Rough figures, taken from calculations and perturbed at random.

Property: energy at the top of the highest solute-atom jump; system: N migration by the vacancy mechanism in WSe2 (P63/mmc, bulk 2H, on Se's site, paired with a vacancy of Se, charge -1); approximate HSE06 value: 2.87 eV.
Evaluating the energy at the top of the highest solute-atom jump for Cl migration by the vacancy mechanism in MgO (Fm-3m, rock-salt, on O's site, paired with a vacancy of O, charge +3) with approximate r2SCAN gives about 2.22 eV.
With approximate r2SCAN, the energy at the top of the highest solute-atom jump for vacancy-assisted diffusion of substitutional tin on gallium sites in zinc blende GaAs (doubly negative) is 1.8 eV.
Q: What is the approximate HSE06 energy at the top of the highest solute-atom jump for vacancy-assisted diffusion of substitutional arsenic on phosphorus sites in zinc blende InP (singly negative)? A: about 1.38 eV.
For reference, the approximate r2SCAN energy at the top of the highest solute-atom jump for B migration by the vacancy mechanism in Y2O3 (Ia-3, bixbyite, on Y's site, paired with a vacancy of Y, charge -3) is about 2.4 eV.
